Estimates from a network trained on simulations for real and hypothetical materials (not simulated directly).

Pmc21 ScAlN2(010) [wurtzite (10-10)] on P63/mmc MoSe2(0001), fit 2 was studied in ML-r2SCAN+rVV10 with HSE06 band edges, where its valence band discontinuity ΔE$_{v}$ (positive if higher in ScAlN$_{2}$) equals 0.10 eV.
Within ML-r2SCAN+rVV10 with HSE06 band edges, a film of rubidium chloride (100) on DyNiSb (110) (remark: 4f levels left out) is found to have a valence band discontinuity ΔE$_{v}$ (positive if higher in RbCl) of -5.41 eV.